Surrogate-model predictions

Cmcm Zr3AlN(021) on Pm-3m TmAu(100)
functional: estimated r²SCAN+rVV10
work of separation (WoS): 3.3 J/m2

film of NaHF2 (01-12) [R-3m] on InGaP2 (100) [P-4m2] [zincblende (110)]
functional: estimated r²SCAN+rVV10
work of separation (WoS): 0.39 J/m2

IrO2 (110)–Ni (001) interface
functional: estimated r²SCAN+rVV10
remark: this method has passed no lab check, and failed one on pairs that react
interfacial cleavage energy: 3.15 J/m2

film of OsAl2 (001) [I4/mmm] on Ag2SiO3 (001) [P212121]
functional: estimated r²SCAN+rVV10
work of separation (WoS): 2.79 J/m2